Machine-learning estimates, not calculations

Crystal & Theory & Remark & Work of separation per unit area [J m-2] \\
\hline
P63/mmc MoTe2(0001) on F-43m ZnTe(110) & ML-predicted r2SCAN+rVV10 & - & 0.23 \\
Pnma PdSi(011) on I4/m Nb4N5(100) & ML-predicted r2SCAN+rVV10 & - & 1.93 \\
CuAl$_{2}$(110)/RbLaSe$_{2}$(10-14) interface & ML-predicted r2SCAN+rVV10 & this method failed a lab check: work of separation & 0.85 \\
Pm-3m PdCu3(100) on R-3m NaErS2(10-14) & ML-predicted r2SCAN+rVV10 & this method failed a lab check: work of separation & 1.34 \\
fcc Co(110)/ZnSnF$_{6}$(01-12) interface & ML-predicted r2SCAN+rVV10 & this method failed a lab check: work of separation & 0.63 \\
MoSe$_{2}$(0001)/LaFeO$_{3}$(110) interface & ML-predicted r2SCAN+rVV10 & - & 0.36 \\
FeCo(110)/RbTmS$_{2}$(10-14) interface & ML-predicted r2SCAN+rVV10 & this method failed a lab check: work of separation & 1.66 \\
KMgH$_{3}$(110)/rhombohedral BaTiO$_{3}$(11-20) interface & ML-predicted r2SCAN+rVV10 & - & 2.08 \\